Estimates, from a fitted model

We study AgTl5S8, whose ML-estimated direct bandgap is 0.35 electron volts.